{"compound": "Td-MoTe₂/monolayer phosphorene contact", "method": "ML-r²SCAN+rVV10 with HSE06 band edges", "remark": "this method failed a lab check", "Schottky barrier height for electrons [eV]": 0.9}